The numbers that follow are not calculations or measurements: all are machine-learned estimates of what the specified method would give. Some random noise has been added.

Applied to the Fe-on-In substitution next to a single Bi atom replacing O in bixbyite In2O3, ML-HSE06 gives the defect-pair binding energy (all species neutral, positive for attraction) as about 1.67 eV.
For a system consisting of the 1NN complex of an extra H atom between lattice sites with In substituting for Al in wurtzite AlN, the ML-HSE06 pair binding strength (energy by which the neutral pair lies below its separate neutral constituents) is about 1.1 eV.
With the ML-HSE06 functional, the neutral complex binding energy for Sb substituting for Zr next to one S atom in place of a host O atom in monoclinic ZrO2 works out to 0.47 eV.
ML-HSE06 binding energy (separated minus paired, all defects neutral) for a single Hf atom replacing La paired with substitutional N on the O site at nearest-neighbour distance in rhombohedral LaAlO3: about 3.6 eV.
If you need the neutral binding energy (referenced to the two isolated neutral defects, positive if pairing is favoured) for P on the As sublattice adjacent to the Bi_As substitutional defect in BAs (F-43m), ML-HSE06 gives 0.60 eV.
Note that the ML-HSE06 neutral complex binding energy for the nearest-neighbour configuration of the Ca_Ce substitutional defect and a single H interstitial in CeO2 (Fm-3m) is 3.9 eV.
For a pair of adjacent defects in wurtzite GaN comprising Ta at an interstitial site and one Cu atom in an interstitial position, the neutral binding energy (referenced to the two isolated neutral defects, positive if pairing is favoured) at the ML-HSE06 level of theory is 1.46 eV.
